Estimated by a model fitted to DFT

According to ML-predicted r2SCAN+rVV10, the cubic YZn (111)/trigonal MgI2 (0001) interface (remark: this method failed a lab check: work of separation) has an interfacial work of separation of 0.5 J/m2.
According to ML-predicted r2SCAN+rVV10, the rock-salt NaH (100)/aragonite-type NdBO3 (101) interface has an interfacial work of separation of 0.6 J/m2.
At the ML-predicted r2SCAN+rVV10 level, the cubic HoTl (100)/hexagonal HfB2 (11-20) interface shows an interfacial work of separation of 3.6 J/m2.
At the ML-predicted r2SCAN+rVV10 level, the hexagonal Zr3Al3C5 (0001)/cubic Li2S (110) interface (remark: this method failed a lab check: work of separation) shows an interfacial work of separation of 1.1 J/m2.
At the ML-predicted r2SCAN+rVV10 level, P4/mmm MnPt(101) on Fm-3m Co(111) shows an interfacial work of separation of 4 J/m2.
According to ML-predicted r2SCAN+rVV10, a RuAl (110) coating on rutile-structured GeO2 (101) (remark: this method failed a lab check: a work of adhesion's change between two substrates) has an interfacial work of separation of 2.9 J/m2.
At the ML-predicted r2SCAN+rVV10 level, Tl(0001) on C(001) (diamond structure) (remark: this method failed its lab check) shows an interfacial work of separation of 1.1 J/m2.
At the ML-predicted r2SCAN+rVV10 level, the orthorhombic MgGeN2 (010)/cubic ZnS (110) interface shows an interfacial work of separation of 0.7 J/m2.
According to ML-predicted r2SCAN+rVV10, the fcc Pt (111)/tetragonal TiAl3 (101) interface has an interfacial work of separation of 5.1 J/m2.
At the ML-predicted r2SCAN+rVV10 level, the monoclinic Ni5Ge3 (100)/cubic V3Si (110) interface shows an interfacial work of separation of 5.1 J/m2.
According to ML-predicted r2SCAN+rVV10, a Ti (0001) coating on MoSi2 (101) (remark: this method has passed no lab check, and failed one on pairs that react) has an interfacial work of separation of 4.5 J/m2.
At the ML-predicted r2SCAN+rVV10 level, Pm-3m TmIn3(110) on Pm-3m ScPt(110) shows an interfacial work of separation of 2.3 J/m2.